Surrogate-model predictions

Calculations on the In-vacancy pair (In(Ce)–V(Ce)) in ceria (CeO2) in Fm-3m with surrogate HSE06 hybrid DFT yield a complex binding energy for (In(Ce)–V(Ce))^5- from In(Ce)^- + V(Ce)^4- (energy cost of separating the pair) of -0.08 eV.
With estimated HSE06 hybrid DFT, we obtain for the Co-F pair (Co(i)–F(i)) in Ge a complex binding energy for (Co(i)–F(i))^0 from Co(i)^+ + F(i)^- (energy cost of separating the pair) of 0.52 eV.
Calculations on Ge on La's site next to Nb on La's site in hexagonal La2O3 in P-3m1 with ML-HSE06 hybrid DFT (remark: shallow levels aren't counted) yield a trap level Et − Ev (5−/3−) of 5.24 eV.
With ML-predicted r2SCAN meta-GGA, we obtain for the Au–vacancy pair moving on the Pt sublattice in Pt a migration barrier of 1.4 eV.
Calculations on interstitial Si (Si(i)) diffusion in YOF in R-3m (rhombohedral, net charge 0) with ML-r2SCAN meta-GGA yield a migration barrier of 1.27 eV.
Calculations on the Cu-Ni pair (Cu(C)–Ni(i)) in 4H-SiC with ML-estimated HSE06 hybrid DFT (remark: shallow levels aren't counted) yield a trap level Et − Ev (3−/2−) of 3.06 eV.
Calculations on interstitial Cu next to interstitial F in HfO2 in Pca21 with surrogate HSE06 hybrid DFT yield a complex binding energy for neutral defects (energy cost of separating the pair) of 4.39 eV.
Calculations on interstitial Be next to interstitial F in C in Fd-3m with ML-estimated HSE06 hybrid DFT yield a complex binding energy for (Be(i)–F(i))^- from Be(i)^0 + F(i)^- (energy cost of separating the pair) of 0.76 eV.
With ML-estimated HSE06 hybrid DFT, we obtain for the C-Co pair (C(O)–Co(i)) in θ-Al2O3 in C2/m (remark: shallow levels aren't counted) a trap level Et − Ev (+/2+) of 2.2 eV.
With ML-predicted HSE06 hybrid DFT, we obtain for the La-Sn pair (La(Zr)–Sn(Zr)) in baddeleyite (ZrO2) (remark: shallow levels aren't counted) a trap level Et − Ev (0/+) of 0.4 eV.
Calculations on the Na–vacancy pair moving on the In sublattice in In2O3 in Ia-3 (bixbyite, net charge -5) with surrogate r2SCAN meta-GGA yield a migration barrier of 1.95 eV.
With estimated HSE06 hybrid DFT, we obtain for the As-Cu pair (As(Si)–Cu(i)) in alpha-quartz SiO2 in P3_221 a complex binding energy for (As(Si)–Cu(i))^2- from As(Si)^- + Cu(i)^- (energy cost of separating the pair) of 0.26 eV.
Calculations on the F-vacancy pair (F(S)–V(S)) in zinc-blende ZnS in F-43m with ML-HSE06 hybrid DFT (remark: shallow levels aren't counted) yield a trap level Et − Ev (−/+) of 2.6 eV.
Calculations on Fe migration by the vacancy mechanism in NiSi2 in Fm-3m (fluorite-type, on Si's site, paired with a vacancy of Si) with ML-predicted r2SCAN meta-GGA yield a migration barrier of 1.81 eV.
With surrogate HSE06 hybrid DFT, we obtain for the As-Be pair (As(Zr)–Be(i)) in HfZrO4 in Pc (ordered alloy) (remark: shallow levels aren't counted) a trap level Et − Ev (−/+) of 4.19 eV.
Calculations on vanadium (V, which isn't a vacancy) on Si's site next to interstitial vanadium (V, which isn't a vacancy) in diamond cubic Si in Fd-3m with ML-estimated HSE06 hybrid DFT yield a complex binding energy for Fermi level at the conduction band minimum (energy cost of separating the pair) of 1.38 eV.
Calculations on the Sn-vacancy pair (Sn(Ge)–V(Si)) in zinc-blende SiGe (ordered alloy) with ML-estimated HSE06 hybrid DFT yield a complex binding energy for Fermi level at the conduction band minimum (energy cost of separating the pair) of 0.7 eV.
Calculations on the Cd-Cr pair (Cd(Zn)–Cr(i)) in ZnO with ML-HSE06 hybrid DFT yield a complex binding energy for (Cd(Zn)–Cr(i))^2+ from Cd(Zn)^0 + Cr(i)^2+ (energy cost of separating the pair) of 0.25 eV.
Calculations on interstitial Sb (Sb(i)) diffusion in AlAs (net charge 0) with ML-estimated r2SCAN meta-GGA yield a migration barrier of 0.81 eV.
With estimated HSE06 hybrid DFT, we obtain for the Mg-S pair (Mg(Si)–S(N)) in beta-Si3N4 in P6_3/m a complex binding energy for neutral defects (energy cost of separating the pair) of 5.5 eV.
Calculations on the Nb-Ni pair (Nb(W)–Ni(i)) in 2H-WS2 with estimated HSE06 hybrid DFT (remark: shallow levels aren't counted) yield a trap level Et − Ev (−/0) of 1.17 eV.
Calculations on the Co-Cr pair (Co(i)–Cr(i)) in AlN with ML-predicted HSE06 hybrid DFT yield a complex binding energy for Fermi level at the conduction band minimum (energy cost of separating the pair) of 0.97 eV.
With ML-estimated HSE06 hybrid DFT, we obtain for the Sc-Ga pair (Sc(Zn)–Ga(i)) in InGaZnO4 in P2/m (ordered alloy) a complex binding energy for (Sc(Zn)–Ga(i))^2+ from Sc(Zn)^+ + Ga(i)^+ (energy cost of separating the pair) of -0.24 eV.
With surrogate HSE06 hybrid DFT, we obtain for Se on S's site next to Te on S's site in 2H-MoS2 in P63/mmc a complex binding energy for (Se(S)–Te(S))^0 from Se(S)^0 + Te(S)^0 (energy cost of separating the pair) of -0.11 eV.
Calculations on the Te-N pair (Te(Se)–N(i)) in 2H-WSe2 with ML-estimated HSE06 hybrid DFT yield a complex binding energy for Fermi level at the conduction band minimum (energy cost of separating the pair) of 0.02 eV.
With ML-r2SCAN meta-GGA, we obtain for Co migration by the interstitial mechanism in YF3 in Pnma (orthorhombic, charge +3) a migration barrier of 2.07 eV.
With ML-predicted HSE06 hybrid DFT, we obtain for F on N's site next to Ga on B's site in h-BN in P63/mmc a complex binding energy for Fermi level at the valence band maximum (energy cost of separating the pair) of 1.34 eV.
With ML-predicted HSE06 hybrid DFT, we obtain for the F-Ni pair (F(As)–Ni(i)) in zinc-blende BAs (remark: shallow levels aren't counted) a trap level Et − Ev (−/0) of 1.28 eV.
Calculations on the C-Na pair (C(N)–Na(i)) in GaN with surrogate HSE06 hybrid DFT yield a complex binding energy for (C(N)–Na(i))^0 from C(N)^- + Na(i)^+ (energy cost of separating the pair) of 0.65 eV.
Calculations on the La-Na pair (La(Ga)–Na(i)) in β-Ga2O3 in C2/m with ML-HSE06 hybrid DFT yield a complex binding energy for neutral defects (energy cost of separating the pair) of 0.14 eV.
Calculations on the Si-Mn pair (Si(Ga)–Mn(i)) in GaSb with ML-estimated HSE06 hybrid DFT yield a complex binding energy for (Si(Ga)–Mn(i))^+ from Si(Ga)^+ + Mn(i)^0 (energy cost of separating the pair) of 0.12 eV.
Calculations on C migration by the vacancy mechanism in ZnSe in F-43m (zinc-blende, on Se's site, paired with a vacancy of Se, charge +2) with ML-predicted r2SCAN meta-GGA yield a migration barrier of 1.68 eV.